# ML estimates (not simulated directly)

| Formula | Symmetry | Case | Functional | E_form [eV] |
|---|---|---|---|---|
| Ni2CuS4 | Fd-3m, no. 227 | neutral missing copper atom, Cu-rich limit | ML-r2SCAN | 1.43 |